A fitted model's guesses (not first-principles results)

Compound, Symmetry, System, Functional, Remark, Result
Ca3Ga4O9, "Cmm2, no. 35", interstitial Li atom (Li_i), "an ML model of the study of a defect (r2SCAN, against HSE06's band edges)", further charges may be stable, "defect's formation energy in mid-gap, under the growth that favours it -0.72 eV"
CoNi7B8, Cmm2, -, ML-r²SCAN, -, estimated band gap 0.00 eV
InO4Os, "I4_1md, no. 109", -, ML-r²SCAN, -, bulk modulus 211 GPa
barium tetraborate, "Pmn2_1, no. 31", Ba-site K (K_Ba), ML-r2SCAN with HSE06 band edges, further charges may be stable, transition level above valence band (0/-1) 1.64 eV
CdO7PdSn2, "Cmcm, no. 63", -, ML-r2SCAN+rVV10, -, mean electron mass 0.61 electron masses
face-centered cubic elemental tantalum, -, dilute Ga impurity, ML-r²SCAN, -, heat of solution from its element -0.43 eV
C2H5O2N, P21, -, ML-r2SCAN+rVV10, -, hole mass 6.6 m_e
MnNi2Pt3, P4/nmm, -, ML-r²SCAN, -, energy of formation -0.33 eV per atom
Al4Ba2CuPd, "Amm2, no. 38", -, ML-r²SCAN, -, shear modulus 30.1 GPa
Sr0.5Pb0.5SnO3/Ba0.5Ca0.5SnO3 on SrTiO3(001), -, -, an ML model of a dielectric-dependent hybrid + spin-orbit coupling, this method failed a lab check, hole barrier from the first layer into the second 1.37 eV
Ca3O14Sr3Zr4, "I4/mmm, no. 139", -, ML-r²SCAN, -, hole mass 2.36 m_e
AsCr2Cu6Te7, "P-6m2, no. 187", -, ML-r²SCAN, -, plasma frequency 1.99 eV